# Neural-network predictions (not simulated directly)

| Compound | Symmetry | Case | Theory | Remark | Result |
|---|---|---|---|---|---|
| NiGa₂AsS₂ | I4̄m2, no. 119 | point defect V_Ni | ML-DD-RSH-CAM | further charges may be stable | transition level below conduction band (0/-1) 0.98 eV |
| K₂ZnCl₄ (KZC) | P4̄2c, no. 112 | - | ML-r2SCAN+rVV10 | - | predicted gap slope with log volume -0.64 eV |